crystal	space group	system	method	remark	ε(0/-1) − Ev [eV]
gallium aluminum phosphide (Ga3AlP4)	#121	Zn incorporated on the Ga sublattice	ML-HSE06	further charges may be stable	0.04
gallium tin oxide (Ga8Sn3O16)	#164	Mg incorporated on the Ga sublattice	ML-r2SCAN with HSE06 band edges	further charges may be stable	1.09
CuGa2AsTe2	I-4m2	Ge on As's site	ML-r2SCAN+rVV10 with HSE06 band edges	further charges may be stable	0.02
thallium dysprosium telluride (TlDyTe2)	#166	Mg incorporated on the Dy sublattice	ML-r2SCAN+rVV10 with HSE06 band edges	further charges may be stable; 4f levels left out	0.00
silver cadmium aluminum telluride (AgCd2AlTe4)	#121	Cr incorporated on the Al sublattice	ML-HSE06	further charges may be stable	0.72
GaMg2PN4	#31	Zn incorporated on the Ga sublattice	ML-HSE06	further charges may be stable	0.54
scandium tungsten oxide (Sc2WO6)	#136	Ag incorporated on the O sublattice	ML-r2SCAN with HSE06 band edges	further charges may be stable	3.23
ZnSe	F-43m	Li on Zn's site	ML-HSE06	further charges may be stable	0.08
HfNa2Si2O7	#2	Al incorporated on the Hf sublattice	ML-r2SCAN with HSE06 band edges	further charges may be stable	1.95
SiPo2	#14	missing Si atom	ML-r2SCAN+rVV10 with HSE06 band edges	further charges may be stable	0.53
KCrP2Se4S3	C2	C on P's site	ML-HSE06	further charges may be stable	0.80
silver scandium sulfide (AgScS2)	#122	Sc on the S site	ML-r2SCAN+rVV10 with HSE06 band edges	further charges may be stable	2.28
BaMg5Bi4 intermetallic	#164	Li incorporated on the Mg sublattice	ML-r2SCAN+rVV10 with HSE06 band edges	further charges may be stable	0.00
Fe2Cs2SeS3	#146	Cl incorporated on the Se sublattice	ML-r2SCAN with HSE06 band edges	further charges may be stable	2.09
RbPO3 (rubidium polyphosphate)	#12	Si incorporated on the P sublattice	ML-DD-RSH-CAM	further charges may be stable	4.45
C30H14CuF8O4	#2	missing C atom	ML-r2SCAN with HSE06 band edges	further charges may be stable	2.72